Machine-learning estimates for possibly hypothetical materials (not simulated directly)

ML-r2SCAN gives (Nd,P)Ox-inserted amorphous SiO₂/HfO₂ (inserted cations: 50% Nd, 50% P) (remark: a learned potential made the glass; this method failed a lab check; the HfO2 is largely crystalline) a ΔVth of -0.439 V.
ML-HSE06 predicts that Cr₂Pb₃O₉ (No. 165) has a predicted electronic band gap of 1.32 eV.
ML-r²SCAN+rVV10 gives a two-layer ZnTe slab (remark: this method failed a lab check) an interlayer separation energy of 0.287 J/m2.
ML-r²SCAN+rVV10 gives Na3Ca3AlSb4 (P63mc) (temperature: 300) an isotropic average of the lattice thermal conductivity tensor at room temperature without isotopic disorder (phonon Boltzmann equation, r2SCAN meta-GGA) of 0.94 W/mK.
ML-r2SCAN predicts that AuCu on In2AsP(001) has an interface energy of 0.64 J/m2.
ML-r2SCAN gives glassy Y₂O₃/Al₂O₃-doped SiO₂ (15.2 mol% Y₂O₃ and 6.7 mol% Al₂O₃) (remark: a learned potential made the glass) a static dielectric constant of 7.32.
ML-r2SCAN predicts that the (001) surface of Fe2O2(O2) (C2/m) has a surface energy γ of 0.24 J/m2.
ML-r²SCAN with hybrid band edges gives the interface between amorphous ZrO₂ and Ga₂AsSb (remark: a learned potential made the glass; this method failed a lab check) a conduction band offset (ZrO₂ relative to Ga₂AsSb) of 1.93 eV.
ML-r²SCAN+rVV10 gives glassy Sn₀.₅₄Si₀.₄₆O₂ (remark: a learned potential made the glass) a density (d) of 4.41 g/cm^3.
ML-HSE06 + SOC gives the GaAs/In₀.₅₆₂₅Al₀.₃₇₅Ga₀.₀₆₂₅As₀.₇₅P₀.₂₅ heterojunction on GaAs(110) (remark: this method failed a lab check) a conduction band discontinuity ΔEc (positive if higher in In₀.₅₆₂₅Al₀.₃₇₅Ga₀.₀₆₂₅As₀.₇₅P₀.₂₅) of 0.04 eV.
an ML model of the study of adsorption in HSE06 (starting from r²SCAN's structures) gives the (130) surface of Ta₃GeC (No. 63) a ΔE_N* (HSE06) of -1.65 eV.
ML-r²SCAN with HSE06's shift gives amorphous Si67Ge20Zr13 oxynitride with 6% N (remark: a learned potential made the glass; this method failed a lab check) a predicted optical band gap (Tauc) of 5.40 eV.
ML-r2SCAN predicts that BaAu₂S₄O₁₆ (No. 12) (remark: without LO-TO splitting) has a maximum zone-center phonon frequency (no LO-TO splitting) of 1330 cm-1.
ML-r²SCAN0 predicts that Mn₃(BO₃)₂ (manganese orthoborate) (No. 167) has an electronic part of the relative permittivity (εel) of 3.19.
ML-r2SCAN gives the (10-14) surface of TaGa2Ni (R3m) a work function Φ of 4.43 eV.
ML-r²SCAN+rVV10 gives rhombohedral GaF₃(0001) on fcc Al(111) (remark: this method failed a lab check) a work of interfacial separation of 1.69 J/m2.
ML-r2SCAN predicts that Al₂Ir₇Sc₃ (No. 166) has a modulus of elasticity in shear of 83 GPa.
ML-HSE06 + SOC gives the InₓGa₁₋ₓAs (x = 0.0625)/InₓAl₁₋ₓP (x = 0.6875) heterojunction on AlP₀.₆₂₅Sb₀.₃₇₅(001) (remark: this method failed a lab check) a conduction band discontinuity ΔEc (positive if higher in In₀.₆₈₇₅Al₀.₃₁₂₅P) of 0.45 eV.
ML-r2SCAN gives a ZrNi contact to GaSb(001) an interface energy of 0.18 J/m2.
ML-r2SCAN predicts that amorphous Al34Mg31Sb25Ti10 oxide (remark: a learned potential made the glass) has a per-atom formation energy of -2.71 eV atom⁻¹.
an ML model of a dielectric-dependent hybrid + SOC predicts that the β-Al₀.₂₅In₀.₂₅Ga₁.₅O₃/β-(AlₓGa₁₋ₓ)₂O₃ (x = 0.375) heterojunction on β-Lu₂O₃(2̄01) (remark: this method failed a lab check) has a valence band discontinuity ΔEv (positive if higher in β-Al₀.₂₅In₀.₂₅Ga₁.₅O₃) of 0.12 eV.
ML-r²SCAN+U+rVV10 gives Na2InWBr6 (P-1) an electron effective mass m* of 1.53 m0.
ML-PBEsol predicts that the (103) surface of Tb₄Ca₅Ge₁₀ (No. 139) has a surface energy γ of 0.94 J/m2.
ML-r2SCAN predicts that LiPtH3 (Cmcm) has a formation enthalpy of -0.33 eV atom⁻¹.